Surrogate-model predictions

Within estimated r2SCAN+rVV10, trigonal tantalum hemicarbide (10-10)/tantalum nitride (10-10) [P-62m] is found to have a work of separation of 5.61 J/m².
Within estimated r2SCAN+rVV10, the nickel monosilicide (111)/copper(111) interface (remark: this method has passed no lab check, and failed one on pairs that react) is found to have a work of separation of 2.99 J/m².
Within estimated r2SCAN+rVV10, rhombohedral molybdenum diboride (10-14)/tetragonal Cr5B3(112) is found to have a work of separation of 5.46 J/m².
Within estimated r2SCAN+rVV10, orthorhombic palladium monosilicide (111)/hexagonal Ti2GaN(0001) is found to have a work of separation of 4.63 J/m².
Within estimated r2SCAN+rVV10, P4/nmm LaSF(001) on P42/nmc HfO2(001) is found to have a work of separation of 0.68 J/m².
Within estimated r2SCAN+rVV10, monoclinic HgCdO2(11-1)/orthorhombic ZnO2H2(001) is found to have a work of separation of 0.97 J/m².
trigonal CaMg2Sb2(0001)/cubic sodium selenide (111) was studied in estimated r2SCAN+rVV10, where its work of separation equals 0.86 J/m².
cubic LiGa(111)/orthorhombic BaPd(111) was studied in estimated r2SCAN+rVV10, where its work of separation equals 1.11 J/m².
tetragonal niobium phosphide (001)/tetragonal tungsten trioxide (001) was studied in estimated r2SCAN+rVV10 (remark: this method failed a lab check: work of separation), where its work of separation equals 1.9 J/m².
cubic PdCu3(100)/cubic aluminum antimonide (110) was studied in estimated r2SCAN+rVV10 (remark: this method failed a lab check: work of separation), where its work of separation equals 2.11 J/m².
Within estimated r2SCAN+rVV10, Fd-3m LaNi2(111) on Fm-3m ZrB12(111) is found to have a work of separation of 4.54 J/m².
Within estimated r2SCAN+rVV10, tetragonal trinickel phosphide (110)/trigonal CaZn2As2(0001) (remark: this method failed a lab check: work of separation) is found to have a work of separation of 1.47 J/m².
Within estimated r2SCAN+rVV10, tetragonal Ti3Ge(110)/orthorhombic dinickel silicide (001) is found to have a work of separation of 3.9 J/m².
Within estimated r2SCAN+rVV10, the diniobium carbide (0001)/nickel(111) interface (remark: this method has passed no lab check, and failed one on pairs that react) is found to have a work of separation of 5.29 J/m².
Within estimated r2SCAN+rVV10, hexagonal Ti2InN(0001)/rhombohedral KPrS2(0001) (remark: this method failed a lab check: work of separation) is found to have a work of separation of 0.52 J/m².
hexagonal chromium aluminum carbide (10-10)/tetragonal magnesium germanium arsenide (110) was studied in estimated r2SCAN+rVV10 (remark: this method failed a lab check: work of separation), where its work of separation equals 1.23 J/m².